Surrogate-model predictions

## BaMoO₄(101)/RbAgO(110) junction
ML-r²SCAN+rVV10 results
work of separation: 0.8 J/m2